Machine-learning estimates, not calculations

Q: What does estimated r2SCAN+rVV10 give for C2/m Y2Si2O7(010) on I4/mmm CaO2(001)?
A: The ideal work of separation (W_sep) is 0.91 J m-2.